Approximate values: calculated results with some random noise added.

The approximate r2SCAN meta-GGA three-dimensional migration energy for diffusion of Si-site Te via Si vacancies in Si (elemental silicon) (neutral charge state, unpaired electrons: 2) (remark: If the spin changes on the way, to 0 unpaired electrons, the barrier in r2SCAN could be as low as 1.95 eV; If the spin changes on the way, to 0 unpaired electrons, the barrier in HSE06 could be as low as 1.97 eV) is about 1.5 eV.
Note that the approximate r2SCAN meta-GGA activation energy for diffusion for Ta migration by the vacancy mechanism in Ag (Fm-3m, fcc, on Ag's site, paired with a vacancy of Ag) (remark: The lowest form has the vacancy as far from the guest as the definition allows, so they may repel, and be kept together only by the definition) is 1.9 eV.
For Al for Si in plane 4 (site 1, with 4 Si as neighbours) at a contact of amorphous Mo0.33Si0.67 on Si, sample 1, the change in electron Schottky barrier height at the approximate r2SCAN (VASP, relaxed) level of theory is 0.56 eV.
At the approximate r2SCAN+rVV10 with HSE06 band edges level, the conduction band offset E$_c$(SnS) − E$_c$(ZnTe) for tin monosulfide (100) (Pnma)/zinc telluride (110) (F$\bar{4}$3m) is about 0.1 eV.
Result for MgS0.3125Te0.6875/CdS0.3125Te0.6875 on MgS0.3125Te0.6875(001), approximate HSE06 + SOC level, valence band offset E$_v$(MgS$_{0.3125}$Te$_{0.6875}$) − E$_v$(CdS$_{0.3125}$Te$_{0.6875}$): -0.37 eV.
Our approximate r2SCAN meta-GGA estimate of the binding energy (energy released on pairing) for (F$_{\mathrm{O}}$–Mg$_{\mathrm{Zn}}$)$^{1+}$ from F$_{\mathrm{O}}^{1+}$ + Mg$_{\mathrm{Zn}}^{0}$ for the F-Mg pair (F$_{\mathrm{O}}$–Mg$_{\mathrm{Zn}}$) in ZnO (zinc monoxide) is about 0.11 eV.
For the Ca-vacancy pair (Ca$_{\mathrm{La}}$–V$_{\mathrm{La}}$) in rhombohedral lanthanum aluminium oxide (remark: the host may rearrange around Ca_La–v_La(+1); a lower state of Ca_La–v_La(+1) may be missing; the host may rearrange around Ca_La–v_La(0)), the approximate HSE06 hybrid DFT trap level E$_t$ − E$_v$ (1+/0) is about 0.99 eV.
Property: conduction band offset E$_c$(LaScO$_3$) − E$_c$(KTa$_{0.25}$Nb$_{0.75}$O$_3$); system: KTa0.25Nb0.75O3/LaScO3 on NdScO3(001) (remark: this method failed a lab check: barrier for electrons); approximate dielectric-dependent hybrid + SOC value: about 2.94 eV.
For the relative energy of the most stable configuration found at 3.85 Å separation (q = +1, closest pair set to zero) for F on O's site next to Mg on Zn's site in InGaZnO4 (P2/m, an ordered alloy), the approximate r2SCAN meta-GGA value is 0.0 eV.
Next is the F-vacancy pair (F$_{\mathrm{O}}$–V$_{\mathrm{Hf}}$) in HfO$_2$ (hafnium(IV) oxide) (Pca2$_1$, no. 29) (remark: F_O–v_Hf(+1) can rearrange into a lower defect; the host may rearrange around F_O–v_Hf(+1); the host may rearrange around F_O–v_Hf(0); F_O–v_Hf can rearrange into a lower defect), where approximate r2SCAN meta-GGA puts the trap level E$_t$ − E$_v$ (1+/0) at about 0.03 eV.
For the W$_{sep}$ (unrelaxed) for the Lu$_3$Al/a-SiO$_2$ interface (remark: a learned potential made the glass), the approximate r2SCAN meta-GGA value is 3.54 J m-2.
Next is As_i in the a-Ti$_{0.50}$(Si,Ge)0.50 layer of a contact to Si$_{0.5}$Ge$_{0.5}$ (site 1, coordination 1 Ti + 3 Ge + 4 Si, sample 14), where approximate HSE06 + SOC puts the segregation energy E$_{seg}$ from the bulk at 1.43 eV.
For the n-type Schottky barrier of silver indium telluride (110) (I$\bar{4}$2d) covered by titanium disilicide (111) (Fddd) (remark: this method failed a lab check: a barrier's change between two metals on one substrate), approximate r2SCAN+rVV10 with HSE06 band edges yields about -0.23 eV.
In the case of yttrium disilicate (010) (C2/m) covered by titanium nitride (100) (Fm$\bar{3}$m) (remark: this method failed a lab check: a barrier's change between two metals on one substrate), the p-type Schottky barrier from approximate r2SCAN+rVV10 with HSE06 band edges is about 3.91 eV.
In the case of cadmium selenide (110) (F$\bar{4}$3m) covered by niobium phosphide (101) (I4$_1$md) (remark: this method failed a lab check: a barrier's change between two metals on one substrate), the p-type Schottky barrier from approximate r2SCAN+rVV10 with HSE06 band edges is 2.3 eV.
